These calculated values have been blurred a little, so none is exact

With approximate r2SCAN, we obtain for As_i^+5 in TiO2 (rutile) (remark: The test that the top is a first-order saddle didn't settle) a migration barrier (along [0 0 1]) of 0.85 eV.

With approximate HSE06, we obtain for a V_Si vacancy beside N in place of one Si atom in Si-I a neutral-state association energy of 2.57 eV.

With approximate r2SCAN, we obtain for Cu migration by the interstitial mechanism in Al2O3 in C2/m (θ-phase, charge +1) a diffusion barrier (along [0 1 0]) of 0.15 eV.

Calculations on the nearest-neighbour pair of S occupying one O site and one C atom in place of a host O atom in monoclinic HfO2 with approximate HSE06 (remark: a level of C_O–S_O may be missing) yield a +2/+1 ionization level above the VBM of 2.64 eV.